Estimated by a model fitted to DFT

diamond cubic Si (Fd-3m), one Ag atom in place of a host Si atom in the first coordination shell of an extra N atom between lattice sites by ML-predicted HSE06 (remark: shallow levels aren't counted) → energy of the 0/-1 transition above the valence band top 0.78 eV
α-Al2O3, Cl_i-Cu_i pair by ML-HSE06 → energy released by the reaction Cl_i(0) + Cu_i(+1) → Cl_i–Cu_i(+1) 0.64 eV
zinc-blende ZnTe, S_Te-Si_Te complex by ML-estimated HSE06 (remark: shallow levels aren't counted) → (0/-2) level measured from the valence band maximum 0.72 eV
zinc-blende SiGe, nickel interstitial beside arsenic at a silicon site, an ordered alloy by ML-estimated HSE06 → binding energy associated with As_Si(+1) + Ni_i(0) → As_Si–Ni_i(+1) 0.01 eV
ZB InP, single S atom replacing P as a nearest neighbour of a single Cl atom replacing P by surrogate HSE06 → defect-pair binding energy for Cl_P(+2) + S_P(+1) → Cl_P–S_P(+3) -0.51 eV
HfO2 (Pca21), Ag on Hf's site next to interstitial O by estimated HSE06 → association energy for Ag_Hf(-3) + O_i(-2) → Ag_Hf–O_i(-5) -0.21 eV
β-Si3N4, nearest-neighbour pair of Hf substituting for Si and Nb at a site normally held by Si by estimated HSE06 (remark: shallow levels aren't counted) → location of ε(-2/-3) above the valence band edge 5.45 eV
wurtzite AlN, Ca substituting for Al and one Sc atom in place of a host Al atom side by side by ML-estimated HSE06 → binding energy of the pair in charge state -1 -0.04 eV
CuAu-I ordered InGaAs2 (P-4m2), complex of Na on the Ga sublattice and Mo substituting for In at nearest-neighbour separation, an ordered alloy by ML-predicted HSE06 → binding energy, neutral complex from neutral partners 1.01 eV
4H-SiC (P63mc), first-neighbour pair formed by a single Fe interstitial and the C interstitial by ML-predicted HSE06 (remark: shallow levels aren't counted) → E(+1/0) − E_VBM 1.77 eV
2H-MoS2, titanium replacing a molybdenum atom paired with tungsten substituting for molybdenum by surrogate HSE06 (remark: shallow levels aren't counted) → location of ε(0/-1) above the valence band edge 0.15 eV
cubic Sc2O3 (Ia-3), nearest-neighbor pair of La substituting for Sc and substitutional Ga on the O sublattice by estimated HSE06 → complex binding energy, Ga_O(-3) + La_Sc(0) → Ga_O–La_Sc(-3) 0.53 eV
hafnon, HfSiO4, Cl interstitial next to one Mg atom in place of a host Hf atom by estimated HSE06 → binding energy (positive if they attract) (Mg_Hf(-2) + Cl_i(+1) → Mg_Hf–Cl_i(-1)) 1.94 eV
tetragonal ZrO2, diffusing Te interstitials in the -2 charge state by ML-r2SCAN → kinetic barrier to long-range diffusion 1.3 eV
beta-Ga2O3 (C2/m), Mg on Ga's site next to Y on Ga's site by ML-estimated HSE06 → binding energy (positive if they attract) (Mg_Ga(0) + Y_Ga(0) → Mg_Ga–Y_Ga(0)) 0.1 eV
BeO, 0 state of Re in interstitial configuration, wurtzite by estimated r2SCAN → hopping barrier for long-range diffusion 1.58 eV